Rough figures, taken from calculations and perturbed at random

Compound	Symmetry	Case	Theory	Result
θ-Al2O3	-	Ta atom at an interstitial site with charge +2, unpaired electrons: 1	approximate r2SCAN	activation energy for migration (along [0 0 1]) 1.51 eV
4H-SiC	-	diffusing Pt interstitials carrying total charge 0	approximate r2SCAN	rate-limiting migration barrier (within the (0 0 1) plane) 1.02 eV
HfO2	Pca21	In_int in the +1 charge state, polar orthorhombic	approximate r2SCAN	migration barrier (along [0 0 1]) 1.34 eV